CaPd9In2 [R-3m] by ML-DFT-r2SCAN → plasma frequency 3.48 eV
Ge2Pd3Si4 [P-3m1] by ML-DFT-r2SCAN → plasma frequency 5.34 eV
InSi4Zr [F-43m] by ML-DFT-r2SCAN → plasma frequency 4.82 eV
La3MnSr [Pm-3m] by ML-DFT-r2SCAN → plasma frequency 2.60 eV